Machine-learning estimates, not calculations

| crystal | functional | remark | ideal work of separation [J/m^2] |
|---|---|---|---|
| hexagonal Zr(0001)/body-centered cubic W(100) stack | estimated r²SCAN+rVV10 | - | 5.41 |
| tetragonal Ti5Si4(001)/cubic LaSn3(100) stack | estimated r²SCAN+rVV10 | - | 2.6 |
| tetragonal K2PtCl4(201)/high-temperature BaSiO3(001) stack | estimated r²SCAN+rVV10 | - | 0.32 |
| Fm-3m Ag(100) on I-42d MgGeP2(110) | estimated r²SCAN+rVV10 | this method failed a lab check: work of separation | 1.34 |
| P63/mmc Hf(0001) on P42/m La2Pd2O5(100) | estimated r²SCAN+rVV10 | this method failed a lab check: work of separation | 4.7 |
| Fe2P-type Pd2Si(0001)/monoclinic V2O5(001) stack | estimated r²SCAN+rVV10 | this method failed a lab check: work of separation | 1.17 |
| tetragonal Ba3SiO5(001)/rhombohedral KPrO2(10-14) stack | estimated r²SCAN+rVV10 | - | 0.87 |
| I4/mmm ZrH2(101) on P-6m2 MoP(10-11) | estimated r²SCAN+rVV10 | - | 3.06 |
| orthorhombic Ru4Si3(010)/B35 CoSn(10-10) stack | estimated r²SCAN+rVV10 | - | 3.19 |
| tetragonal SrNb4O6(001)/tetragonal TaTe4(100) stack | estimated r²SCAN+rVV10 | - | 1.13 |
| hexagonal close-packed Os(0001)/rhombohedral Al6Ge5(11-20) stack | estimated r²SCAN+rVV10 | this method failed a lab check: work of separation | 3.85 |
| hexagonal AuSn(0001)/hexagonal perovskite Ba5Ta4O15(0001) stack | estimated r²SCAN+rVV10 | this method failed a lab check: work of separation | 0.63 |
| Pm-3n V3Sn(100) on Fm-3m LaH2(111) | estimated r²SCAN+rVV10 | - | 2 |
| P4/mbm Ta3B2(110) on I4/mmm In(101) | estimated r²SCAN+rVV10 | - | 3.08 |
| R-3m CuInO2(01-12) on Fm-3m Na2O(111) | estimated r²SCAN+rVV10 | - | 0.62 |
| rhombohedral double perovskite Ba2BiSbO6(11-20)/cubic Cs2SnCl6(110) stack | estimated r²SCAN+rVV10 | - | 0.22 |